# Learned estimates of DFT results (not calculations)

Compound & Space group & Case & Functional & Remark & Result \\
\hline
Au$_3$Cs$_2$Cu$_3$S$_4$ & Cm, #8 & fluorine-on-sulfur substitution ($\mathrm{F_{S}}$) & ML-hybrid DFT (HSE06) & further charges may be stable & (+/0) defect level above the top of the valence band 1.06 eV \\
C-As-B glass (30 at.% As and 18 at.% B, balance C, 2.609 g/cm3) & - & - & ML-DFT (r2SCAN) & a learned potential made the glass & static k value 13.9 \\
amorphous SiO$_2$/HfO$_2$ interface modified by an oxide layer of 75 at.% Ag and 25 at.% Mg on a cation basis & - & - & ML-DFT (r2SCAN) & a learned potential made the glass; this method failed a lab check; the HfO2 is largely crystalline & threshold-voltage change (ΔV$_{TH}$) -0.859 V \\
HfSiZrON glass (26 at.% Hf, 4.8 at.% Si, 3.8 at.% Zr, 57.5 at.% O and 7.8 at.% N) & - & - & ML-r²SCAN+rVV10 & a learned potential made the glass & gravimetric density 8.24 g/cc \\
Co$_2$Ir$_5$Sr & Immm, #71 & (010) slab & an ML model of the study of adsorption in HSE06+D4 (starting from r²SCAN's structures) & - & ΔE$_{ads}$ of S (HSE06-D4) -2.71 eV \\
C$_2$SSiV$_4$ & P$\bar{6}$m2, #187 & neutral sulfur vacancy ($\mathrm{Vac_{S}}$), S-rich & ML-DFT (r2SCAN) & - & energy of formation 2.35 eV \\
BaBi$_3$BrO$_4$Se & P4/nmm, #129 & (001) slab & ML-DFT (r2SCAN) & - & E$_{vac}$ − E$_{VBM}$ 5.50 eV \\
C$_{16}$H$_{28}$N$_2$NiO$_{10}$Cr$_4$ & P$\bar{1}$, #2 & - & ML-hybrid DFT (HSE06) & - & predicted band gap 3.73 eV \\